{"formula": "film of MgS(100) [Fm-3m] on CaSnO3(0001) [R-3]", "xc": "ML-r2SCAN+rVV10 with HSE06 band edges", "valence offset (film less substrate) [eV]": 1.80}
{"formula": "film of Y2MoO6(010) [C2/c] on WS2(0001) [P6_3/mmc]", "xc": "ML-r2SCAN+rVV10 with HSE06 band edges", "valence offset (film less substrate) [eV]": -2.31}
{"formula": "film of PbF2(111) [Fm-3m] on AlGaN2(010) [Pmc2_1] [wurtzite (10-10)]", "xc": "ML-r2SCAN+rVV10 with HSE06 band edges", "valence offset (film less substrate) [eV]": -1.28}
{"formula": "Imma NiFe2O4(011) [spinel (111)] on P-3m1 CaMg2N2(0001)", "xc": "ML-r2SCAN+rVV10 with HSE06 band edges", "valence offset (film less substrate) [eV]": -0.97}
{"formula": "film of NaLuS2(0001) [R-3m] on SrSe(100) [Fm-3m]", "xc": "ML-r2SCAN+rVV10 with HSE06 band edges", "valence offset (film less substrate) [eV]": 0.13}
{"formula": "film of In4Te3(010) [Pnnm] on CaF2(110) [Fm-3m]", "xc": "ML-r2SCAN+rVV10 with HSE06 band edges", "valence offset (film less substrate) [eV]": 5.38}
{"formula": "film of MgTe2(110) [Pa-3] on CaZn2P2(0001) [P-3m1]", "xc": "ML-r2SCAN+rVV10 with HSE06 band edges", "valence offset (film less substrate) [eV]": -0.56}
{"formula": "film of NiPS3(001) [C2/m] on HfS3(001) [P2_1/m]", "xc": "ML-r2SCAN+rVV10 with HSE06 band edges", "valence offset (film less substrate) [eV]": -0.19}
{"formula": "F-43m LiAlSi(110) on P-43m Cu3TaTe4(110), fit 2", "xc": "ML-r2SCAN+rVV10 with HSE06 band edges", "valence offset (film less substrate) [eV]": 0.81}
{"formula": "film of Sr2Sn(100) [Pnma] on AgGaTe2(101) [I-42d]", "xc": "ML-r2SCAN+rVV10 with HSE06 band edges", "valence offset (film less substrate) [eV]": 0.73}
{"formula": "film of La2O3(0001) [P-3m1] on SrGd2O4(100) [Pnma], coincidence cell 2", "xc": "ML-r2SCAN+rVV10 with HSE06 band edges", "remark": "4f levels left out", "valence offset (film less substrate) [eV]": -0.36}
{"formula": "film of Bi2Te3(0001) [R-3m] on In2Ge2O7(010) [C2/m]", "xc": "ML-r2SCAN+rVV10 with HSE06 band edges", "valence offset (film less substrate) [eV]": 2.07}
{"formula": "I41/amd ZrSiO4(100) on I41/a SrWO4(001)", "xc": "ML-r2SCAN+rVV10 with HSE06 band edges", "valence offset (film less substrate) [eV]": 0.13}
{"formula": "Fm-3m ScN(100) on C2/m Ga2O3(100)", "xc": "ML-r2SCAN+rVV10 with HSE06 band edges", "valence offset (film less substrate) [eV]": 3.10}
{"formula": "film of SrO(100) [Fm-3m] on PbS(100) [Fm-3m]", "xc": "ML-r2SCAN+rVV10 with HSE06 band edges", "valence offset (film less substrate) [eV]": -1.82}
{"formula": "film of K2PtCl6(111) [Fm-3m] on In4Se3(010) [Pnnm]", "xc": "ML-r2SCAN+rVV10 with HSE06 band edges", "valence offset (film less substrate) [eV]": -2.42}